Estimated by a model fitted to DFT

Crystal & Functional & Remark & Work of separation [J m⁻²] \\
\hline
SrCN$_2$(01$\bar{1}$2)/Ge$_2$ON$_2$(110) stack & ML-predicted r2SCAN+rVV10 & - & 1.2 \\
TiB(001)/Mo$_3$Al$_2$C(100) stack & ML-predicted r2SCAN+rVV10 & - & 5.1 \\
YSe(100)/BiCuS$_2$(001) stack & ML-predicted r2SCAN+rVV10 & this method failed a lab check: work of separation & 1.7 \\
LaNbO$_4$(110)/MgSb$_2$O$_6$(001) stack & ML-predicted r2SCAN+rVV10 & - & 1.3 \\
CuZn(110) on RuO2(110) (rutile structure) & ML-predicted r2SCAN+rVV10 & this method has passed no lab check, and failed one on pairs that react & 2 \\
R-3m LiPb(11-20) on Fm-3m Ag(100) & ML-predicted r2SCAN+rVV10 & - & 1.5 \\
P63/mmc Lu(10-10) on P6/mmm ScB2(11-20) & ML-predicted r2SCAN+rVV10 & - & 4.1 \\
Pm-3m YPt3(111) on I4/mcm V5Si3(101) & ML-predicted r2SCAN+rVV10 & - & 3.9 \\
Co$_2$MnSi(211)/ScPd$_3$(100) stack & ML-predicted r2SCAN+rVV10 & - & 3.8 \\
TiC(100)/BaSe(100) stack & ML-predicted r2SCAN+rVV10 & this method failed a lab check: work of separation & 0.5 \\
film of Ru(0001) on WSi$_2$(001) (molybdenum disilicide type) & ML-predicted r2SCAN+rVV10 & this method has passed no lab check, and failed one on pairs that react & 4.6 \\
Na(100)/BaZnO$_2$(10$\bar{1}$2) stack & ML-predicted r2SCAN+rVV10 & this method failed a lab check: work of separation & 0.9 \\
Pm-3m LaZn(110) on Fm-3m YH2(111) & ML-predicted r2SCAN+rVV10 & - & 1.3 \\
RbHoO$_2$(0001)/InN(0001)B stack & ML-predicted r2SCAN+rVV10 & - & 1 \\
trigonal SiO$_2$(10$\bar{1}$1)/BAs(110) stack & ML-predicted r2SCAN+rVV10 & - & 1.6 \\
Fm-3m Pt(100) on Fd-3m Ge(110) & ML-predicted r2SCAN+rVV10 & this method failed a lab check: work of separation & 4.3 \\